K4Al3Si3O12I [P-43n, cubic] by ML-r2SCAN+SOC -> conduction-electron spin splitting 0.0 meV
KHPO3F [P21] by ML-r2SCAN+SOC -> conduction-electron spin splitting 0.0 meV
K2Pd(WO4)2 [P-1] by ML-r2SCAN+SOC -> conduction-electron spin splitting 0.0 meV
CsBF4 [Pnma, orthorhombic] by ML-r2SCAN+SOC -> conduction-electron spin splitting 0.0 meV
SrMgPF [P4/nmm, tetragonal] by ML-r2SCAN+SOC -> conduction-electron spin splitting 0.0 meV
strontium selenide (SrSe) [P6_3mc, hexagonal] by ML-r2SCAN+SOC -> conduction-electron spin splitting 0.0 meV
BaGe(PO4)2 [P-3, trigonal] by ML-r2SCAN+SOC -> conduction-electron spin splitting 0.0 meV
K2TiAs2S6 [C2/m, monoclinic] by ML-r2SCAN+SOC -> conduction-electron spin splitting 0.0 meV
orthorhombic KClO4 by ML-r2SCAN+SOC -> conduction-electron spin splitting 0.0 meV
C16H22As2O4Se [R3, rhombohedral] by ML-r2SCAN+SOC -> conduction-electron spin splitting 0.1 meV
francium fluoride (FrF) [Pm, monoclinic] by ML-r2SCAN+SOC -> conduction-electron spin splitting 0.2 meV
CsGa12Ag5I18 [P21] by ML-r2SCAN+SOC -> conduction-electron spin splitting 3.8 meV
Cu2Ge5AsH4SCl [Pc] by ML-r2SCAN+SOC -> conduction-electron spin splitting 1.0 meV
C12H9Ca3N2Si [P-1, triclinic] by ML-r2SCAN+SOC -> conduction-electron spin splitting 0.0 meV
Ca3SnI8 [R-3m] by ML-r2SCAN+SOC -> conduction-electron spin splitting 0.0 meV
Mg2ZnTeS2 [Cmc2_1, orthorhombic] by ML-r2SCAN+SOC -> conduction-electron spin splitting 0.0 meV